formula, symmetry, theory, remark, result
SiB4S4, "I-4, #82", ML-HSEsol, -, total (electronic + ionic) dielectric constant 7.9
Li6Al3TaF20, Cmm2, ML-DD-r2SCANH with spin-orbit coupling, -, estimated band gap 10.98 eV
CuYBaO3, "Pnma, #62", ML-r2SCAN+rVV10, -, E_f -2.74 eV per atom
Sn2In4V2O15, "Immm, #71", ML-r2SCAN+rVV10, -, E_f -2.05 eV per atom
"amorphous Fe-Ni-Ti alloy (16 at.% Ni and 8 at.% Ti, balance Fe)", -, ML-DFT (r2SCAN), a learned potential made the glass, density (d) 7.58 g cm⁻³
GaSc7Sr16Sb8O48, "P-1, #2", ML-hybrid DFT (HSE06), -, estimated band gap 5.52 eV
amorphous hafnium niobium aluminum oxide (Hf0.82Nb0.1Al0.08O2.01), -, ML-r2SCAN with HSE06's shift, a learned potential made the glass; this method failed a lab check, estimated Tauc gap 4.51 eV
SnAg15Mg4, "P4/mmm, #123", ML-DFT (r2SCAN), -, estimated band gap 0.00 eV